Crystal; Symmetry; Method; Intrinsic resistivity at 300 K [μΩ·cm]
Ba₂Y₃Se₆; C2/m, No. 12; ML-r2SCAN; 46